crystal, theory, remark, electron injection barrier [eV]
hexagonal NbSe2(0001)/hexagonal Na3P(10-10) contact, ML-r²SCAN+rVV10 with HSE06 band edges, this method failed a lab check, 0.64
tetragonal FePt(100)/tetragonal MgF2(100) contact, ML-r²SCAN+rVV10 with HSE06 band edges, this method failed a lab check, 2.63